Approximate values from a learned model for materials that may not exist.

ML-r2SCAN run on Pd6BiTe (P4/mmm, tetragonal) finished: bulk modulus B = 139 GPa
ML-r2SCAN run on InGeSiAs (I212121, orthorhombic), neutral In vacancy defect, indium-rich environment finished: defect formation energy = 3.03 eV
ML-r²SCAN+rVV10 run on amorphous Y23.9Nb8.1La4.8O63.2 (remark: a learned potential made the glass) finished: E = 105 GPa
ML-r2SCAN run on La4CSe2 (Cmmm) finished: formation energy = -1.32 eV atom⁻¹